Estimates for ideal, clean interfaces

Calculations on BeS(111)A [F-43m] on GaGeTe(0001) [R-3m] with estimated r²SCAN+rVV10 yield a work per unit area to separate the interface into two free surfaces of 0.3 J/m².